Machine-learning estimates for possibly hypothetical materials (not first-principles results)

compound & method & remark & valence offset (film less substrate) [eV] \\
\hline
BaSe(100) [Fm$\bar{3}$m] grown on CdSe(10$\bar{1}$0) [P6$_{3}$mc] & ML-r2SCAN+rVV10 with HSE06 band edges & - & -0.2 \\
K$_{2}$Te(110) [Fm$\bar{3}$m] grown on NaMgF$_{3}$(010) [Pnma] & ML-r2SCAN+rVV10 with HSE06 band edges & - & 5.2 \\
PbI$_{2}$(0001) [P6$_{3}$mc] [4H polytype] grown on CuAlO$_{2}$(10$\bar{1}$0) [P6$_{3}$/mmc] & ML-r2SCAN+rVV10 with HSE06 band edges & - & -0.5 \\
Bi$_{2}$Se$_{3}$(0001) [R$\bar{3}$m] grown on RbHoS$_{2}$(0001) [R$\bar{3}$m] & ML-r2SCAN+rVV10 with HSE06 band edges & 4f levels left out & -1.0 \\
CdTe(110) [F$\bar{4}$3m] grown on LaYO$_{3}$(110) [Pnma] & ML-r2SCAN+rVV10 with HSE06 band edges & - & 1.6 \\
RbN$_{3}$(112) [I4/mcm] grown on As$_{2}$Te$_{3}$(001) [C2/m] & ML-r2SCAN+rVV10 with HSE06 band edges & - & -1.4 \\
BaSrTi$_{2}$O$_{6}$(100) [I4mm] [perovskite (110)] grown on ZnO(11$\bar{2}$0) [P6$_{3}$mc] & ML-r2SCAN+rVV10 with HSE06 band edges & - & -0.2 \\
F-43m ZnS(110) on I41/amd HfSiO4(100) & ML-r2SCAN+rVV10 with HSE06 band edges & - & 2.8 \\